ML estimates for known or invented materials (not calculations):

Task: estimate the ML-r2SCAN result for O4SrW (I41/a) (for T = 300 K).
Answer: κ_lat without phonon-isotope scattering 3 W/(m K)